Formula  Space group  Theory  low-frequency dielectric constant
BaC2Pd  Immm  ML-r²SCAN  15.1
Na3PdIn3O8  R-3m  ML-r²SCAN  9.5
NaS2V  P-1  ML-r²SCAN  15.7
Sr2SnSiN4  Pmn21  ML-r²SCAN  13.0
AsCaCu  P6_3/mmc  ML-r²SCAN  21.1
rubidium carbonate  C2/m  ML-r2SCAN and r2SCAN+rVV10  6.07
ordered Mg0.5Zn0.5ThAs2  I-4  ML-r²SCAN  28.6
BaPbDy4O8  Pmc21  ML-PBE0  29.1
O3RbSb  C2/m  ML-PBE0  8.7
BrFeO7Te3  P2_1/c  ML-r2SCAN+U and HSE06  17.0
Mn2O8P2Sr  P-1  ML-r2SCAN+U and HSE06  9.1
AlCaInS4  Cmcm  ML-r²SCAN  9.4